Estimated by a model fitted to DFT

* trigonal AlAsO₄(10-12) on top of cubic CsAu(110): surrogate r²SCAN+rVV10 work of interfacial separation 1.61 J m-2
* cubic HoS(100) on top of rhombohedral La₄Ti₃O₁₂(10-14): surrogate r²SCAN+rVV10 (remark: this method failed a lab check: work of separation) work of interfacial separation 1.3 J m-2
* rhombohedral PtCoO₂(0001) on top of cubic BaMoO₃(111): surrogate r²SCAN+rVV10 work of interfacial separation 5 J m-2
* Pnma PdSi(111) on Pbam Y4C5(010): surrogate r²SCAN+rVV10 work of interfacial separation 3.24 J m-2
* orthorhombic MoGe₂(100) on top of hexagonal ZrTe(10-10): surrogate r²SCAN+rVV10 work of interfacial separation 0.68 J m-2
* hexagonal Pd₂Ge(11-21) on top of hexagonal LaGa₂(0001): surrogate r²SCAN+rVV10 work of interfacial separation 2.75 J m-2
* tetragonal In(101) on top of cubic V(100): surrogate r²SCAN+rVV10 work of interfacial separation 2.88 J m-2
* film of Sr(111) on TaC(001): surrogate r²SCAN+rVV10 (remark: this method has passed no lab check, and failed one on pairs that react) work of separation (WoS) 1.45 J m-2
* trigonal Sb₂Te(0001) on top of cubic ZnS(111)B: surrogate r²SCAN+rVV10 (remark: this method failed a lab check: work of separation) work of interfacial separation 0.41 J m-2
* rhombohedral PdCoO₂(01-15) on top of hexagonal SrCuAs(0001): surrogate r²SCAN+rVV10 (remark: this method failed a lab check: work of separation) work of interfacial separation 1.71 J m-2
* hexagonal Y₅Ge₃(0001) on top of orthorhombic DyCl₃(010): surrogate r²SCAN+rVV10 (remark: this method failed a lab check: work of separation) work of interfacial separation 1.48 J m-2
* rhombohedral RbErS₂(10-14) on top of rhombohedral RbHoSe₂(10-14): surrogate r²SCAN+rVV10 work of interfacial separation 0.96 J m-2
* orthorhombic PtSi(011) on top of hexagonal Pt₂B(10-10): surrogate r²SCAN+rVV10 work of interfacial separation 2.71 J m-2
* P-62m Pd2Si(0001) on P63/mmc Ti2AlC(0001): surrogate r²SCAN+rVV10 work of interfacial separation 4.24 J m-2
* R-3m KErS2(10-14) on I-42d CdSnP2(110): surrogate r²SCAN+rVV10 work of interfacial separation 0.55 J m-2
* monoclinic MoO₂(010) on top of cubic SrHg(111): surrogate r²SCAN+rVV10 work of interfacial separation 1.95 J m-2
* rhombohedral Ga₂O₃(01-12) on top of orthorhombic LaFeO₃(110): surrogate r²SCAN+rVV10 work of interfacial separation 1.92 J m-2
* R-3m As(0001) on I41/amd BaCu2O2(100): surrogate r²SCAN+rVV10 (remark: this method failed a lab check: work of separation) work of interfacial separation 0.64 J m-2
* cubic Ta₃Al₂C(110) on top of tetragonal W₅Si₃(100): surrogate r²SCAN+rVV10 work of interfacial separation 3.74 J m-2
* hexagonal SrP(10-10) on top of orthorhombic AlInN₂(100) [wurtzite (11-20)]: surrogate r²SCAN+rVV10 work of interfacial separation 1.5 J m-2
* cubic Cu(110) on top of tetragonal MnF₂(110): surrogate r²SCAN+rVV10 (remark: this method failed a lab check: work of separation) work of interfacial separation 0.79 J m-2
* Pnma Nb2C(100) on Pna21 ZnCl2(110): surrogate r²SCAN+rVV10 (remark: this method failed a lab check: work of separation) work of interfacial separation 1.74 J m-2
* cubic Ti₃AlC(100) on top of orthorhombic AuSn₄(010): surrogate r²SCAN+rVV10 work of interfacial separation 2.31 J m-2
* tetragonal MoO₂(100) on top of cubic Cu₃Au(110): surrogate r²SCAN+rVV10 work of interfacial separation 1.29 J m-2
* tetragonal PtS(101) on top of cubic CdS(110): surrogate r²SCAN+rVV10 work of interfacial separation 0.85 J m-2
* F-43m CuCl(110) on Fm-3m Rb2Te(110): surrogate r²SCAN+rVV10 work of interfacial separation 0.41 J m-2
* Pnnm InS(100) on Fm-3m BaO(100): surrogate r²SCAN+rVV10 work of interfacial separation 0.7 J m-2
* monoclinic NbSe₃(10-1) on top of monoclinic Ni₅Ge₃(110): surrogate r²SCAN+rVV10 work of interfacial separation 1.03 J m-2
* orthorhombic K₂PtS₂(011) on top of cubic Ge(111): surrogate r²SCAN+rVV10 work of interfacial separation 0.58 J m-2
* hexagonal HfB₂(10-11) on top of cubic NdPt₂(110): surrogate r²SCAN+rVV10 work of interfacial separation 3.4 J m-2
* cubic Ni₃Si(100) on top of cubic BaMoO₃(110): surrogate r²SCAN+rVV10 work of interfacial separation 1.99 J m-2
* orthorhombic Y₄C₅(110) on top of cubic Si(111): surrogate r²SCAN+rVV10 (remark: this method failed a lab check: work of separation) work of interfacial separation 2.62 J m-2